Surrogate-model predictions

At the ML-predicted HSE06 level, a Sb_Si substitution next to Zn on the Si site in diamond cubic Si (remark: shallow levels aren't counted) shows a E(0/-1) − E_VBM of 0.29 eV. At the ML-estimated HSE06 level, the 1NN complex of Mg occupying one C site with one P atom in place of a host C atom in 4H-SiC shows a complex binding energy, Mg_C(0) + P_C(+1) → Mg_C–P_C(+1) of 0.35 eV. At the ML-estimated HSE06 level, the Hf_La-Sc_La complex in hexagonal La2O3 shows a pair binding energy (Hf_La(-1) + Sc_La(0) → Hf_La–Sc_La(-1)) of 0.3 eV. According to ML-predicted HSE06, C on Sn's site next to interstitial Cr in rutile SnO2 (remark: shallow levels aren't counted) has a +2/+1 level relative to the VBM of 2.24 eV. At the ML-HSE06 level, B on Zn's site next to interstitial Fe in crystalline InGaZnO4, with Ga and Zn ordered in rows (remark: shallow levels aren't counted) shows a position of the +3/+2 level above the VBM of 1.49 eV. According to ML-predicted r2SCAN, phosphorus hopping via vacancies in TiSi2 in Fddd (C54, on Ti's site, paired with a vacancy of Ti) has a migration barrier of 3.64 eV. At the ML-predicted HSE06 level, one Y atom in place of a host Si atom with a single Ge vacancy as its nearest neighbour in zinc-blende SiGe in F-43m (an ordered alloy) (remark: shallow levels aren't counted) shows a +1/0 level relative to the VBM of 0.1 eV. At the ML-estimated HSE06 level, As migration by the interstitial mechanism in Al2O3 in C2/m (θ-phase, charge +3) shows a migration barrier of 1.16 eV. At the estimated HSE06 level, substitutional Mg on the Hf sublattice next to Na on the Hf site in HfO2 in Pca21 shows a binding energy (positive if they attract) (Mg_Hf(-2) + Na_Hf(-3) → Mg_Hf–Na_Hf(-5)) of -0.85 eV. According to ML-estimated HSE06, the F_P-F_P complex in zinc-blende GaP (remark: shallow levels aren't counted) has a +2/0 ionization level above the VBM of 1.1 eV. According to surrogate HSE06, the Ca_In-F_i complex in bixbyite In2O3 has a binding energy of the pair in charge state -2 of -0.02 eV. According to estimated HSE06, N occupying one O site immediately neighbouring S substituting for O in monoclinic ZrO2 in P21/c (remark: shallow levels aren't counted) has a distance of the +5/+3 level below the conduction band of 3.89 eV. At the ML-estimated HSE06 level, the complex formed by vanadium in an interstitial position and Be in an interstitial position in wurtzite gallium nitride in #186 shows a pairing energy ((Be(i)–vanadium(i)) (q = +2) formed from Be(i) (q = +2) + vanadium(i) (q = 0), energy cost of separating the pair) of 0.67 eV. According to surrogate HSE06, S at an O site beside B in place of one Si atom in orthorhombic Si2N2O has a binding energy at E_F = the conduction band's bottom of 0.12 eV. According to ML-HSE06, interstitial F next to interstitial O in h-BN in P63/mmc has a binding energy in the neutral charge state of 2.35 eV. At the ML-r2SCAN level, Fe interstitial carrying total charge +2 in hafnon, HfSiO4 shows an activation energy for migration of 0.55 eV. According to ML-HSE06, La on Ga's site next to interstitial Cl in β-Ga2O3 has a complex binding energy for total charge 0 of 0.42 eV. According to ML-HSE06, Al occupying one Sr site as a nearest neighbour of an extra Be atom between lattice sites in tetragonal SrTiO3 (remark: shallow levels aren't counted) has a ε(+3/+2) referenced to the valence band edge of 3.33 eV. At the ML-predicted HSE06 level, C on S's site next to interstitial Li in bulk 2H-MoS2 shows a binding energy (positive if they attract) (between neutral defects) of 1.63 eV. At the surrogate HSE06 level, the Li-on-Mg substitution paired with an extra C atom between lattice sites at nearest-neighbour distance in MgO in Fm-3m shows a binding energy (positive if they attract) (Li_Mg(-1) + C_i(+4) → Li_Mg–C_i(+3)) of 3.05 eV. At the ML-estimated HSE06 level, the Ca_W-K_W pair in bulk 2H-WS2 (remark: shallow levels aren't counted) shows a (0/-1) level measured from the valence band maximum of 0.54 eV. At the estimated HSE06 level, the first-neighbour pair formed by the Li interstitial and C substituting for Si in beta-Si3N4 in P63/m shows an association energy for C_Si(0) + Li_i(+1) → C_Si–Li_i(+1) of 0.68 eV. At the ML-predicted r2SCAN level, the Ta interstitial in charge state +3 in SnO in P4/nmm (tetragonal) shows an energy barrier for diffusion (excluding formation) of 1.01 eV. According to ML-predicted HSE06, Si at an interstitial site paired with one Cu atom in an interstitial position at nearest-neighbour distance in α-quartz SiO2 has an energy gain upon Cu_i(+1) + Si_i(-1) → Cu_i–Si_i(0) of 2.81 eV.